Mg2SbN3 (space group Cmc21); ML-r²SCAN; r2SCAN high-frequency relative permittivity: 4.96
ZrPd7Ge2 (space group I4/mmm), (001) surface; ML-BEEF-vdW, on RPBE's structures; CO adsorption energy (BEEF-vdW): -0.95 eV